A fitted model's guesses for real and hypothetical materials (not first-principles results)

We ran ML-r2SCAN on Sc5AgZn4 (P4/mmm) and found that its daylight transmission at 10 nm thickness is 33.0 %. We ran ML-r2SCAN on Ga₂Te₂Pd₉Au₄ (C2/m) and found that its daylight transmission at 10 nm thickness is 25.8 %. When NaHf4Ni2GeSe (P4/mmm) is calculated with ML-r2SCAN, the daylight transmission at 10 nm thickness is 31.6 %. When BaAgAu₂Ga₂ (P-3m1) is calculated with ML-r2SCAN, the daylight transmission at 10 nm thickness is 29.1 %. We ran ML-r2SCAN on Hf₃Sc₅Mn₂Ga₂Ni₂Pt (P-62m) and found that its daylight transmission at 10 nm thickness is 25.4 %. When Ca6InSe8 (P-3m1) is calculated with ML-r2SCAN+rVV10, the daylight transmission at 10 nm thickness is 94 %. When LaPdPt₃B (P6/mmm) is calculated with ML-r2SCAN, the daylight transmission at 10 nm thickness is 21.1 %. When CeLiSb₂ (P4/nmm) is calculated with ML-r2SCAN+rVV10, the daylight transmission at 10 nm thickness is 34.7 %. We ran ML-r2SCAN+rVV10 on Ca₆Zn₃O₂ (I4/mmm) and found that its daylight transmission at 10 nm thickness is 51.6 %. We ran ML-r2SCAN on Sr₄NiZn₃ (Pm) and found that its daylight transmission at 10 nm thickness is 42.9 %. We ran ML-r2SCAN on Y4RuSc (C2/c) and found that its daylight transmission at 10 nm thickness is 28.7 %. We ran ML-r2SCAN on BaPd₄Al₈ (I4/mmm) and found that its daylight transmission at 10 nm thickness is 23.6 %. When Y2RuSi (P21/m) is calculated with ML-r2SCAN+rVV10, the daylight transmission at 10 nm thickness is 26.5 %. We ran ML-r2SCAN on CoOs₃ (P-6m2) and found that its daylight transmission at 10 nm thickness is 10.1 %. We ran ML-r2SCAN on Pd2SnS (P-6m2) and found that its daylight transmission at 10 nm thickness is 29.0 %. We ran ML-r2SCAN on Zr₂Ni₃Rh₃ (Pmmm) and found that its daylight transmission at 10 nm thickness is 11.3 %.